A fitted model's guesses for known or invented materials

Crystal & Functional & Remark & W_sep [J/m^2] \\
\hline
cubic NbN(100)/orthorhombic YCuS2(100), coincidence cell 2 & ML-r²SCAN+rVV10 & this method failed a lab check & 0.88 \\